Approximate values from a learned model:

ML-DFT (r2SCAN) run on Th2CoP (Cmcm) finished: room-temperature resistivity = 50 μΩ cm
ML-r²SCAN with HSE06 band edges run on Ti₄P₃–AlN(000-1) interface (remark: this method failed a lab check) finished: electron injection barrier = 2.38 eV
ML-r²SCAN with HSE06's shift run on a-ZrO₂-Lu₂O₃ (molar ratio 98.5:1.5) (remark: a learned potential made the glass; this method failed a lab check) finished: estimated Tauc optical gap = 5.04 eV
ML-DFT (r2SCAN) run on tetragonal Ba₅Y₈Mg₄O₂₁ (I4/m) finished: electron band mass = 1.68 m_0
ML-hybrid DFT (HSE06) run on rhombohedral Ga₂V₃O₈ (R-3m) finished: estimated bandgap = 1.80 eV
ML-r²SCAN+rVV10 with HSE06 band edges run on Pm-3m CsPbCl₃(100)/P-3m1 Ge₂As₂Te₅(0001) heterointerface, coincidence cell 2 finished: band offset VBM(film) − VBM(substrate) = -0.05 eV
ML-DFT (r2SCAN) run on trigonal Ta₃NbGe₂O₂ (P3m1) finished: G = 79 GPa
ML-r²SCAN+rVV10 with HSE06 band edges run on single-layer SnSe in contact with Os(0001) (remark: this method failed a lab check) finished: electron injection barrier = 0.72 eV